# ML estimates for real and hypothetical materials (not calculations)

ML-r2SCAN+rVV10 run on Y₂Zn₃Sn [Pmm2] finished: net magnetic moment μ = 0.030 μB/atom
ML-r2SCAN run on CuHf₃N₂ [P6₃/mmc], neutral nitrogen-site vacancy (VN) finished: change in total supercell magnetisation on introducing a vacancy = -0.002 μB
ML-r2SCAN + spin-orbit coupling run on Fr₂As₃ [Fmmm] finished: VB spin-splitting coefficient α = 0.0000 eV Å
ML-r2SCAN run on Sr₂TaNi₇P₃ [I4̄m2] finished: bulk modulus = 127 GPa
ML-r2SCAN run on PdPt2Ru8 [Immm] finished: spectral reflectance R(λ) at 450 nm = 74.3 %
ML-r2SCAN shifted to the HSE06 gap run on GdAs₃O₆ [C2] finished: threshold energy for direct absorption of 10 per micrometer = 5.36 eV
ML-r2SCAN shifted to the HSE06 gap run on CsSn [P-43n] finished: real refractive index (589 nm) = 3.74
ML-r2SCAN run on Co4Cu9Ni2IrRh2 [P4/mmm] finished: visible transmittance T_vis at a film thickness of 10 nm = 22.4 %
ML-HSE06 run on NH₄HfH₂NS₂ [Cc] finished: predicted Eg (with SOC) = 3.76 eV
ML-r2SCAN run on Pt₈Ga₂Sn [I4₁/a] finished: plasmonic quality factor −ε1/ε2 at 633 nm = 0.20
ML-r2SCAN+rVV10 run on BaAlSb [I4/mmm] finished: net magnetic moment μ = 0.000 μB/atom
ML-r2SCAN+U run on Ag₄CrO₅ [P1] finished: Young's modulus E = 32.3 GPa